Estimated by a model fitted to DFT

When Na on Zr's site next to W on Zr's site in Hf0.5Zr0.5O2 in hafnia's polar orthorhombic form, with Hf and Zr in alternate (001) planes is calculated with ML-predicted HSE06, the binding energy at E_F = mid-gap is 1.29 eV.
We ran ML-predicted HSE06 on the Al_Ti-Y_Sr pair in tetragonal SrTiO3 (remark: shallow levels aren't counted) and found that its thermodynamic +2/0 level above the valence band is 0.37 eV.
When C on In's site next to C on O's site in bixbyite In2O3 is calculated with ML-predicted HSE06, the pair binding energy for a Fermi level at the host's own trapped hole's level is 0.41 eV.
When the V_Ga-Be_i pair in wurtzite GaN is calculated with ML-estimated HSE06, the energy gain upon v_Ga(-3) + Be_i(+2) → v_Ga–Be_i(-1) is 5.42 eV.
When Pd migration by the interstitial mechanism in Ge [Fd-3m] (diamond-cubic, charge +2) is calculated with surrogate r2SCAN, the migration barrier is 0.4 eV.
When the S interstitial in charge state +1 in SiGe (ordered zinc-blende) is calculated with ML-estimated HSE06, the rate-limiting migration barrier is 1.48 eV.
We ran ML-HSE06 on the N_O-F_i complex in beta-Ga2O3 [C2/m] (remark: shallow levels aren't counted) and found that its ε(-1/-2) measured down from the conduction band edge is 1.25 eV.
We ran ML-estimated HSE06 on Sn on the Si site next to a V_Si vacancy in alpha-quartz SiO2 [P3221] and found that its binding energy in the neutral charge state is 1.53 eV.
When Ag substituting for Si immediately neighbouring a single Ge atom replacing Si in diamond cubic Si [Fd-3m] is calculated with estimated HSE06 (remark: shallow levels aren't counted), the transition level below conduction band (0/-1) is 0.35 eV.
We ran ML-predicted HSE06 on In on Ga's site next to Li on Ga's site in cubic GaAs and found that its fixed-charge binding energy for In_Ga(0) + Li_Ga(0) → In_Ga–Li_Ga(0) is 0.05 eV.
We ran estimated HSE06 on the Cu_i defect adjacent to one Na atom in place of a host Sc atom in cubic Sc2O3 and found that its pair binding energy at total charge -1 is 0.89 eV.
When I atom at an interstitial site in the +1 charge state in bulk 2H-MoS2 is calculated with ML-r2SCAN, the rate-limiting migration barrier is 0.71 eV.
We ran surrogate HSE06 on Ag on Be's site next to Re on Be's site in wurtzite BeO [P63mc] and found that its binding energy, neutral complex from neutral partners is 4.62 eV.
When the nearest-neighbour pair of Mn at an interstitial site and the V_O defect in monoclinic HfO2 is calculated with surrogate HSE06 (remark: shallow levels aren't counted), the transition level for +3/+2 relative to the VBM is 2.77 eV.
We ran surrogate HSE06 on the Mo-on-Al substitution immediately neighbouring Sn occupying one Al site in wurtzite AlN and found that its binding energy (positive if they attract) (Mo_Al(+2) + Sn_Al(+1) → Mo_Al–Sn_Al(+3)) is -1.01 eV.
We ran estimated HSE06 on a single Zn atom replacing W immediately neighbouring the Cl-on-Se substitution in 2H-WSe2 (remark: shallow levels aren't counted) and found that its transition level below conduction band (0/-1) is 1.12 eV.